an ML model of the study of a defect (r2SCAN, against HSE06's band edges) predicts that Mo(V) in orthorhombic Bi24V2O41 (P222) (remark: further charges may be stable) has a formation energy of the defect with the Fermi level at mid-gap, under growth conditions that favour it of -0.68 eV. ML-r2SCAN+rVV10 predicts that Au(001) on B-ended HfB2(0001) (aluminium diboride structure) (remark: this method failed a lab check) has an interfacial work of separation of 3.01 J m-2. ML-r²SCAN predicts that rhombohedral Cu10Sn5RhPb2 (R3m) has a bulk modulus of 99 GPa. ML-r²SCAN predicts that monoclinic Ho4ScAlO9 (P21/c) has an electron effective mass m* of 1.05 m₀. ML-r2SCAN+rVV10 predicts that monoclinic In8Te12S3 (C2/c) has an electron effective mass m* of 0.51 m₀. an ML model of the study of adsorption in HSE06+D4 (starting from r2SCAN+rVV10's structures) predicts that the cubic Co2TiNi(110) surface (Fm-3m) has an energy of adsorption of CO from the D4-corrected HSE06 hybrid functional of -2.53 eV. ML-r²SCAN predicts that monoclinic TlBaLaSi3O9 (Cc) has a modulus of rigidity of 31.5 GPa. ML-r2SCAN+D3 predicts that amorphous Si17As21Te17S45 (at.%) (remark: a learned potential made the glass) has an E_form of -0.29 eV/atom. ML-r²SCAN gives monoclinic Ca6Ce2Ti4NiIr3O24 (P21) a modulus of rigidity of 75 GPa. ML-r2SCAN+rVV10 gives orthorhombic Y2HfSe5 (Pnma) an average lattice thermal conductivity κL at room temperature without isotope scattering (Boltzmann transport equation, r2SCAN) of 2.23 W m-1 K-1. ML-r²SCAN predicts that Ca2W(CN)8 (I4/mcm) has an average lattice thermal conductivity κL at room temperature without isotope scattering (Boltzmann transport equation, r2SCAN) of 1.54 W m-1 K-1. ML-r²SCAN gives orthorhombic TlCuSc2S4 (Amm2) an average lattice thermal conductivity κL at room temperature without isotope scattering (Boltzmann transport equation, r2SCAN) of 1.50 W m-1 K-1. ML-HSE06 gives monoclinic CsEu2S3Cl3 (Cc) an estimated VBM–CBM gap of 1.30 eV. ML-r2SCAN with hybrid band edges predicts that CaO on a GaSb substrate (remark: a learned potential made the glass; this method failed a lab check) has a CBO (barrier for electrons) of 1.60 eV. an ML model of a learned potential gives amorphous Ge12Ga12Se45S31 a ρ_mass of 3.58 g/cm^3. ML-r²SCAN predicts that Au and Mn on each other's sites in Mn14AuTe2 (R-3) (charge: 0) has a swap energy ΔE_swap for two nearby atoms of -0.08 eV. ML-r2SCAN+U predicts that paired Hf-on-Ni and Ni-on-Hf antisites in tetragonal Ni2HfO4 (P-4m2) (charge: 0) has a swap energy ΔE_swap for two nearby atoms of 1.03 eV. ML-r²SCAN gives amorphous SiO2/HfO2 with an oxide layer of 75% Pa and 25% Ce (remark: a learned potential made the glass; this method failed a lab check; the HfO2 is largely crystalline) a threshold voltage shift ΔVth of -0.371 V. ML-r2SCAN+U gives the orthorhombic CoC4O7(100) surface (Cmcm) (from the bulk band edges) a VBM depth below vacuum of 7.55 eV. ML-r²SCAN gives the CuTi–HfO2 interface, with 2 O/nm² at the interface (remark: a learned potential made the glass; this method failed a lab check) a WF_eff of 3.74 eV. ML-r2SCANh predicts that trigonal BaAl2C2 (P-3m1) has an estimated VBM–CBM gap of 0.77 eV. ML-r2SCAN+rVV10 predicts that amorphous Al83Sc17 oxynitride with 23% N (remark: a learned potential made the glass) has an E_form of -2.84 eV/atom. ML-r2SCAN+rVV10 with HSE06 band edges gives a NaCl(100)/CuInS2(103) stack a hole barrier from NaCl into CuInS2 of -2.76 eV. ML-r2SCAN with hybrid band edges predicts that amorphous Hf0.9Si0.1O1.45N0.36 on GaN (remark: a learned potential made the glass; this method failed a lab check) has a CBO (barrier for electrons) of 1.54 eV.